Neural-network predictions for known or invented materials.

When AlAs0.625P0.375/Cd0.125Mg0.875S on Ge(001) is calculated with ML-HSE06 with spin–orbit coupling (remark: this method failed a lab check), the electron barrier from AlAs0.625P0.375 into Cd0.125Mg0.875S is 0.22 eV. We ran ML-r²SCAN on CdGe4In4Mg3N12 in P1 and found that its ΔHf is -0.40 eV/atom. We ran ML-r²SCAN on CCa2HfO6 in P21/c (remark: without LO-TO splitting) and found that its highest-frequency Γ mode without LO–TO splitting is 1181 cm⁻¹. When the francium lithium plutonium bromide Fr2LiPuBr6 in Fm-3m is calculated with ML-r²SCAN+U+rVV10, the electron effective mass m* is 23.7 m₀. When GeHfN4V in P4122 is calculated with ML-GGA-PBEsol, the G-modulus is 137 GPa. We ran ML-r²SCAN+rVV10 on the lithium magnesium chloride LiMgCl3 in Pnma and found that its ΔHf is -2.15 eV/atom. We ran ML-r²SCAN+rVV10 on 1L tin selenide contacted by Ti3C2Cl2 and found that its Wad (unrelaxed) is 0.28 J m-2. We ran ML-r²SCAN on Ag2Au3LaNb3Zn3 in R3m and found that its free-carrier plasma frequency is 2.69 eV. When the (110) surface of Lu8CoNi8Bi7 in F-43m is calculated with ML-r²SCAN, the vacuum work function is 3.70 eV. When Li on Zn's site in ZnAs2O4 in P21/c (in the growth that favours it most) is calculated with ML-r²SCAN+rVV10 with HSE06 band edges (remark: further charges may be stable), the formation energy with the Fermi level at midgap is 0.47 eV. When AlSb/Al0.9375Ga0.0625As0.25Sb0.75 on GaSb(001) is calculated with ML-HSE06 with spin–orbit coupling (remark: this method failed a lab check), the electron barrier from AlSb into Al0.9375Ga0.0625As0.25Sb0.75 is -0.16 eV. We ran ML-r²SCAN with hybrid band edges on an amorphous calcium oxide/InGaAs2 stack (remark: a learned potential made the glass; this method failed a lab check) and found that its electron tunneling barrier is 2.14 eV. We ran ML-r²SCAN on SrRu3O9 in P21/m and found that its predicted band gap is 0.00 eV. We ran ML-r²SCAN+rVV10 with HSE06 band edges on the rutile-structured tin dioxide (100)/strontium(111) interface and found that its n-type SBH is -0.74 eV. We ran ML-r²SCAN+rVV10 on P63mc BeO(11-20) on Pbca ZnAs(001) (remark: this method failed a lab check) and found that its ideal work of separation (W_sep) is 0.36 J m-2. We ran ML-r²SCAN on intermetallic Sc12Co3Ag4Ir in Pm and found that its ΔHf is -0.30 eV/atom. We ran ML-r²SCAN on the barium niobium zinc oxide Ba3Nb6ZnO13 in P-3m1 and found that its G-modulus is 85 GPa. When intermetallic SrAg9Sn2 in R-3m is calculated with ML-HSE06, the predicted band gap is 0.00 eV. We ran ML-r²SCAN+rVV10 on tungsten diphosphide (021) on a lanthanum oxyselenide (0001) substrate (remark: this method failed a lab check) and found that its ideal work of separation (W_sep) is 1.01 J m-2. When NbSi3Te18V2(101) in Pm is calculated with ML-r²SCAN+D4, the surface formation energy is 0.20 J m-2. We ran ML-r²SCAN on a neutral In vacancy in Li2IrIn in F-43m (In-rich) and found that its E_f is 2.35 eV. We ran ML-r²SCAN on a-SiO2/SiO_x/a-HfO2 (remark: a learned potential made the glass; this method failed a lab check; the HfO2 is largely crystalline) and found that its shift in threshold voltage is -0.112 V. When migration of the Pb vacancy in MgO6PbTe in P321 (ion charge: 2, path: the easiest) is calculated with ML-HSE06 on a learned potential's paths, the diffusion barrier is 2.11 eV. We ran ML-r²SCAN+rVV10 on SnSiGaOx glass (Sn:Si:Ga = 66:23:11) (remark: a learned potential made the glass) and found that its mass density ρm is 5.42 g/cm3.